# Estimates from a network trained on simulations for real and hypothetical materials (not simulated directly)

ordered AgIn<sub>0.5</sub>Al<sub>0.5</sub>Se<sub>2</sub> [I-4], As<sub>Se</sub> center by ML-DD-RSH-CAM (remark: further charges may be stable) → transition level above valence band (0/-1) 1.16 eV
ZnLaPO [P4/nmm], Ni<sub>Zn</sub> center by ML-HSE (remark: further charges may be stable) → transition level above valence band (0/-1) 0.69 eV
VCu<sub>3</sub>Te<sub>4</sub> [P-43m], vanadium interstitial by ML-HSE (remark: further charges may be stable) → transition level above valence band (0/-1) 0.81 eV
AgNaSnSe3 [Cc], Ag vacancy by ML-r2SCAN with HSE06 band edges (remark: further charges may be stable) → transition level above valence band (0/-1) 0.23 eV
ordered ZnS<sub>0.25</sub>Se<sub>0.75</sub> [R3m], Li<sub>Zn</sub> center by ML-DD-RSH-CAM (remark: further charges may be stable) → transition level above valence band (0/-1) 0.22 eV
KTlSe [Pnma], N<sub>Se</sub> center by ML-HSE (remark: further charges may be stable) → transition level above valence band (0/-1) 0.98 eV
CdCuAgSiSe<sub>4</sub> [I-4], Al<sub>Si</sub> center by ML-r2SCAN with HSE06 band edges (remark: further charges may be stable) → transition level above valence band (0/-1) 0.07 eV
BeAlVO4 [Pnma], Mg on Al's site by ML-HSE (remark: further charges may be stable) → transition level above valence band (0/-1) 0.54 eV